The numbers that follow are not calculations or measurements: all are machine-learned estimates of what the specified method would give. Some random noise has been added.

Our ML-HSE06 estimate of the total binding energy (fully separated minus clustered, neutral charge states throughout) for the NBi3V cluster in α-Ge is 6.20 eV.
Note on a P–Co defect pair (P_Ge–Co_Si) in zinc-blende Si0.5Ge0.5 (an ordered alloy): binding energy for neutral defects (energy cost of separating the pair) with ML-HSE06 is 1.8 eV.
As for interstitial Ni next to interstitial Pd in diamond cubic Si (Fd-3m), the binding energy of the complex (energy released on pairing) for neutral pair from neutral constituents with ML-HSE06 comes out at 1.0 eV.
With the ML-HSE06 functional, the binding energy (positive if they attract) (between neutral defects) for a Cl_i-Y_Si pair in Si-I works out to about 2.3 eV.
The ML-HSE06 result for the binding energy Eb (neutral defects, positive if bound) of Zn_Ge–Li_i in diamond-cubic Ge is about 1.36 eV.
According to ML-HSE06, the incremental binding energy (separate cluster and interstitial minus the combined complex, all neutral) for a vacancy with three Al on neighbouring lattice sites in Ge with an interstitial nickel atom attached equals 2.68 eV.
